Compound	Space group	Theory	CB1–CB2 separation within the CBM spin channel [eV]
Rb4K2CuSi2O8	P42/mnm	ML-r²SCAN	0.07